Task: estimate the ML-r2SCAN+rVV10 result for As3 Ra1 (P-421m).
Answer: conduction-band effective mass 0.46 m0